ML-r²SCAN+rVV10 predicts that amorphous Zr42Co26La21Hf11 oxide (remark: a learned potential made the glass) has a density ρ of 6.20 g/cm³.
ML-RPBE gives the (10-11) surface of Sc7Co8Sn7 in R3 an adsorption energy of atomic nitrogen at the GGA-RPBE level of -1.13 eV.
ML-r²SCAN+rVV10 with HSE06 band edges predicts that a cobalt aluminide (110)/lithium carbonate (001) stack has a ΦBn of 4.05 eV.
an ML model of the study of adsorption in HSE06+D4 (starting from r²SCAN's structures) predicts that the (111) GaNi4Si3 surface in #6 has an energy of adsorption of OH from the D4-corrected HSE06 hybrid functional of -1.19 eV.
ML-DFT (r2SCAN) predicts that an isolated Ta impurity in Ca in #225 has an enthalpy of dissolution of the solute from its elemental form of 1.86 eV.
ML-hybrid DFT (HSE06) predicts that cobalt on the silicon site in CoSi2P3 in #9 (remark: further charges may be stable) has an E(0/−1) - E_VBM of 0.40 eV.
ML-DFT (r2SCAN) predicts that B7Co76Nb7Ta10 metallic glass (remark: a learned potential made the glass) has a formation energy per atom (E_form) of 0.05 eV/atom.
ML-r²SCAN+rVV10 gives BaTlAsS4 in #11 (remark: without LO-TO splitting) a highest optical phonon frequency at Γ of 426 1/cm.
ML-r²SCAN+rVV10 gives Sn2HfY2Pb6Te13 in #2 a compression modulus of 37.5 GPa.
ML-r²SCAN+rVV10 with HSE06 band edges predicts that Al(001) on Nb2O5(100) (B-type pentoxide structure) has a ΦBn of 0.32 eV.
ML-DFT (r2SCAN) gives the (11-20) Sn2MgY3 surface in #149 a specific surface energy of 1.04 J m⁻².
ML-DFT (r2SCAN) predicts that an isolated Mg impurity in Ir in #225 has an enthalpy of dissolution of the solute from its elemental form of -0.77 eV.
ML-hybrid DFT (HSE06) gives AcKOTe in #129 an estimated band gap Eg of 3.05 eV.
ML-DFT (r2SCAN) predicts that Rb2K5O2Br3 in I4/mmm has an electron effective mass m* of 0.41 m_0.
ML-DFT (r2SCAN) predicts that BaPdPtIn2 in P4/nmm has a compression modulus of 77 GPa.
ML-DFT (r2SCAN) predicts that VRh2O6 in #8 has an estimated band gap Eg of 0.00 eV.